Sb₄₇Te₂₇S₂₆ glass (at.%) | ML-r2SCAN+rVV10 (remark: a learned potential made the glass) | Young's modulus 21.5 GPa